In place of calculations or measurements, all entries below give a machine-learned model's estimate of what the named method would yield. Some random noise has been added.

Modelling the titanium(0001)-on-titanium monoboride (210) interface carrying an amount of C equivalent to 0.56 ML (remark: this method has passed no lab check, and failed one on pairs that react) with ML-r²SCAN+rVV10, one finds that the relaxed interfacial work of separation is 4.4 J/m^2.
The ML-r2SCAN number for the relaxed separation energy per unit area of thallium(0001)/palladium silicide (0001) with 8.3e14 B atoms per square centimetre between film and substrate (remark: not checked against measurements) is about 0.99 J/m^2.
The ML-r2SCAN interface segregation energy for substitutional As where palladium monosilicide (MnP type) meets silicon(110) (remark: an idealized interface) is -0.6 eV.
The predicted pairwise binding energy for the Br-on-S substitution paired with Se at a site normally held by S at nearest-neighbour distance in single-layer molybdenum disulfide (remark: all defects neutral), using ML-HSE06, is 0.8 eV.
ML-HSE06 | substitutional Ag neighboring substitutional O in diamond cubic Si (Fd$\bar{3}$m) | E$_{bind}$ (energy cost of separating the pair) for neutral defects | 1.88 eV
The ML-HSE06 prediction for the binding energy (positive if they attract) (between neutral defects) of the Bi-Cd pair (BiGe–CdGe) in zinc blende Si0.5Ge0.5 (F-43m, modeled as an ordered alloy) is 1.38 eV.
The binding energy (positive if they attract) (between neutral defects) for an interstitial O atom complexed with an interstitial S atom (O(i)–S(i)) in zincblende Si0.5Ge0.5 (ordered alloy phase), according to ML-HSE06, is 0.8 eV.
For the pairing energy (neutral pair from neutral constituents, positive means attraction) for the Pd-Sb pair (Pd(i)–Sb(S)) in 2H-MoS2 (P63/mmc), the ML-HSE06 value is 1.33 eV.
The ML-HSE06 prediction for the binding energy Eb (energy cost of separating the pair) for neutral defects of a defect pair of a W interstitial defect and a substitutional Be dopant (W(i)–Be(Si)) in elemental silicon is about 2.72 eV.
The entry for F on the As site neighboring an Al interstitial in cubic AsB (F4̄3m, no. 216) records the ML-HSE06 association energy (positive means attraction) for neutral defects as about 4.2 eV.
Using ML-HSE06, we find that the Eb for neutral pair from neutral constituents (> 0 is attractive) for La on B's site next to interstitial Li in h-BN (P63/mmc) is about 1.89 eV.
Property: complex binding energy (positive means attraction) for neutral pair from neutral constituents; system: a Zn–Ag defect pair (Zn_i–Ag_Si) in N2 O1 Si2 (Cmc2_1); ML-HSE06 value: about 7.16 eV.
ML-r²SCAN+rVV10 | the interface between tin(100) and tetragonal zirconia-type zirconia(001) containing 1.2e15 O atoms per square centimetre (remark: this method failed a lab check: a work of adhesion's change between two substrates) | relaxed adhesion energy (work per area to split the interface, minimized over which surface keeps the impurity) | 0.8 J/m^2
The ML-HSE06 prediction for the complex binding energy (neutral pair from neutral constituents, energy released on pairing) of interstitial Fe next to interstitial S in BN (F-43m) is 4.13 eV.
